{"compound": "As4S10", "space_group": "P-1, no. 2", "method": "ML-r2SCAN + SOC", "valence-band spin-splitting coefficient α [eV Å]": 0.0000}
{"compound": "La2NiGe2", "space_group": "C2/m, no. 12", "method": "ML-DFT-r2SCAN", "imaginary part of the interband dielectric function at 5 eV": 9.2}
{"compound": "MgSeO3", "space_group": "Pnma, no. 62", "method": "ML-r2SCAN+U and HSE06", "frequency of the strongest IR mode [cm⁻¹]": 656}
{"compound": "Au2PdIn", "space_group": "P4/mmm", "method": "ML-DFT-r2SCAN", "cohesive energy per atom with spin-orbit coupling (SOC) [eV atom⁻¹]": 3.66}